crystal & method & remark & density (d) [g/cm^3] \\
\hline
Si0.66W0.34O2.34 glass & ML-r²SCAN+rVV10 & a learned potential made the glass & 3.6 \\
B0.34K0.31Si0.29Al0.06O1.335 glass & ML-r²SCAN+rVV10 & a learned potential made the glass & 2.2 \\
Ca9Se91 glass & ML-r²SCAN+rVV10 & a learned potential made the glass & 4.2 \\
amorphous Zr78Si14B8 oxide & ML-r²SCAN+rVV10 & a learned potential made the glass & 4.9 \\
amorphous Si88Mg12 oxide & ML-r²SCAN+rVV10 & a learned potential made the glass & 2.3 \\
amorphous Ga50Si10P8Te32 & ML-r²SCAN+rVV10 & a learned potential made the glass & 5.1 \\
SiAlOxNy glass (Si:Al = 76:24, O:N = 20:80) & ML-r²SCAN+rVV10 & a learned potential made the glass & 3.0 \\
Hf18.2La12Al6.2O63.6 glass & ML-r²SCAN+rVV10 & a learned potential made the glass & 7.4 \\
Sn0.81In0.12Zn0.07O1.87 glass & ML-r²SCAN+rVV10 & a learned potential made the glass & 6.6 \\
amorphous Co78Zr14B8 & ML-r2SCAN & a learned potential made the glass & 8.3 \\
Si0.68Mg0.3La0.02O1.69 glass & ML-r²SCAN+rVV10 & a learned potential made the glass & 2.6 \\
Se76Sn24 glass & ML-r²SCAN+rVV10 & a learned potential made the glass & 4.7 \\
Al35Se48Te17 glass & ML-r²SCAN+rVV10 & a learned potential made the glass & 4.2 \\
P13Se57Te30 glass & ML-r²SCAN+rVV10 & a learned potential made the glass & 4.6 \\
Se82Te18 glass & ML-r²SCAN+rVV10 & a learned potential made the glass & 4.6 \\
amorphous In49Si13Te38 & ML-r²SCAN+rVV10 & a learned potential made the glass & 5.7 \\